Learned estimates of DFT results for known or invented materials (not first-principles results)

According to ML-r²SCAN+U, tetragonal InCrAsO6 [P42nm] has a hole mass of 2.62 m_e.

At the ML-r²SCAN+rVV10 level, Rb2NpI6 [C2] shows a hole mass of 4.3 m_e.

According to an ML model of a calculation of effective masses (r²SCAN on HSE06's structure, without spin-orbit coupling), hexagonal AlC6As [P63mc] has a mean hole mass of 1.53 mₑ.

According to ML-r²SCAN+rVV10, Li2SiTeS4 [P1] has a hole mass of 1.50 m_e.

According to ML-HSE06 with spin–orbit coupling, tetragonal Rh2WO6 [P42/mnm] has a hole mass of 2.07 m_e.

At the ML-DFT-r2SCAN level, cubic Ra2ZnMoO6 [Fm-3m] shows a hole mass of 2.07 m_e.

According to ML-r²SCAN+rVV10, CeSe2H2 [C2/m] has a hole mass of 4.1 m_e.

According to ML-r²SCAN+rVV10, trigonal Bi3SeBr7 [P3m1] has a hole mass of 3.17 m_e.

At the ML-DFT-r2SCAN level, monoclinic Ni7Mn23O40 [C2] shows a hole mass of 4.3 m_e.

At the ML-r²SCAN+rVV10 level, triclinic CaZrGeO5 [P-1] shows a hole mass of 3.19 m_e.

At the ML-DFT-r2SCAN level, monoclinic MnIn2Zr2S6 [C2/m] shows a hole mass of 0.45 m_e.

At the ML-DFT-r2SCAN level, KNpCrO6 [P-31c] shows a hole mass of 6.5 m_e.

At the ML-DFT-r2SCAN level, monoclinic Bi3AlMo2O12 [C2/c] shows a hole mass of 2.96 m_e.

At the ML-r²SCAN+U level, orthorhombic Ba2Gd2Fe4O11 [Cmmm] shows a hole mass of 1.16 m_e.

At the ML-r²SCAN+rVV10 level, monoclinic Si12SbAs7S12 [P2] shows a hole mass of 1.73 m_e.

According to ML-HSE06 with spin-orbit coupling where it matters, averaged at 300 K, over all directions, monoclinic Na2MgHfSe4 [P2/m] has a mean hole mass in HSE06 of 0.71 mₑ.

According to ML-r²SCAN+U, triclinic La5NiRe3S16 [P-1] has a hole mass of 3.4 m_e.

According to ML-r²SCAN+rVV10, C8H6CdS5 [R-3m] has a hole mass of 4.3 m_e.

According to ML-DFT-r2SCAN, monoclinic NaSrScMoO6 [Pc] has a hole mass of 4.5 m_e.

According to ML-r²SCAN+U, triclinic Mn3Bi2P3O14 [P1] has a hole mass of 7.4 m_e.

According to ML-DFT-r2SCAN, Sr4MnSb2O9 [P1] has a hole mass of 7.0 m_e.

According to ML-DFT-r2SCAN, orthorhombic La2Tl2Zn4PbS9 [Ibam] has a hole mass of 0.95 m_e.

According to ML-r²SCAN+rVV10, C24H28Cr2 [Fmmm] has a hole mass of 11.5 m_e.

According to ML-r²SCAN+U+rVV10, Zn2Sc2O5 [R3m] has a hole mass of 2.27 m_e.